According to ML-HSE06, RbNaYICl8 [P21] has an estimated band gap of 3.53 eV.

According to ML-G0W0 with spin-orbit coupling, CsAgGeTe3 [C2/m] has an estimated band gap of 1.20 eV.

According to ML-HSE06, Na2In2PtO6 [C2/m] has an estimated band gap of 3.61 eV.

At the ML-HSE06 level, Sc2ZrO5 [Pnnm] shows an estimated band gap of 5.38 eV.

According to ML-HSE06, YAu6Mn [C2/m] has an estimated band gap of 0.00 eV.

At the ML-HSE06 level, Cs2Sr3Br8 [C2/m] shows an estimated band gap of 5.70 eV.

According to ML-HSE06, Cu3Sc2GaO6 (copper scandium gallium oxide) [P63/mcm, #193] has an estimated band gap of 3.36 eV.

At the ML-DD-r2SCANH level, Si(CN2)2 [Pn-3m] shows an estimated band gap of 7.76 eV.

At the ML-GW (G₀W₀@HSE06) level, MnTeO3 [R-3] shows an estimated band gap of 4.13 eV.

At the ML-HSE06 level, calcium pyroniobate [C2/m, #12] shows an estimated band gap of 5.84 eV.

At the ML-HSE06 level, Y4Te3Se4 [C2/m, #12] shows an estimated band gap of 2.02 eV.

According to ML-HSE06, Y24Si7ReS48 [P1] has an estimated band gap of 1.47 eV.

According to ML-G0W0 with spin-orbit coupling, AcLaAlWN5 [P4/nmm, #129] has an estimated band gap of 1.37 eV.

According to ML-HSE06, Sc2PdAl8 intermetallic [P4/mmm, #123] has an estimated band gap of 0.00 eV.

At the ML-GW (G₀W₀@r2SCAN) level, Cu2CaSiTe4 [I-4, #82] shows an estimated band gap of 1.61 eV.

According to ML-HSE06, C12H8LaBr2O4 [P21/c, #14] has an estimated band gap of 3.82 eV.

According to ML-HSE06, RbAlC4N4 [I41/a, #88] has an estimated band gap of 7.87 eV.

At the ML-HSE06 level, Zr9Sc2Ni2P3 (zirconium scandium nickel phosphide) [P4/nbm, #125] shows an estimated band gap of 0.00 eV.

At the ML-HSE06 level, AuAlTe2 (gold aluminum telluride) [Pccm, #49] shows an estimated band gap of 1.59 eV.

At the ML-HSE06 level, NbPdSe2 (niobium palladium selenide) [P21/c, #14] shows an estimated band gap of 0.00 eV.

At the ML-HSE06 level, Ag2BiF5 (silver bismuth fluoride) [Pnma, #62] shows an estimated band gap of 4.38 eV.

According to ML-HSE06, Al2Se2S [I41md] has an estimated band gap of 3.72 eV.

At the ML-HSE06 level, Y2BiIr intermetallic [C2/m, #12] shows an estimated band gap of 0.00 eV.

According to ML-HSE06+D3, Ti8Cu3Te [C2/m] has an estimated band gap of 0.00 eV.